Estimates, from a fitted model

Columns: ML-estimated band-gap energy [electron volts]; ML-estimated atomic volume [Å³]; ML-estimated Vickers hardness [gigapascals]
Cu7GeSe5Co: 0.9, 17.4, 2.8
Mg3.5Cd1.5Cu3O8: 1.8, 10.6, 6.9
Hg0.99Ga0.01As0.03Se0.97: 0.71, 28, 0.46
Sr2BaTeO6: 4.1, 15.5, 5.4
CsZnS4P: 3.7, 27, 1.8
EuMg2As2: 1.2, 25, 4.4
HgPH4I3: 2.6, 24, 0.8
Ba1.7Sr0.3Y2Mn4O11.08: 1.4, 12.3, 10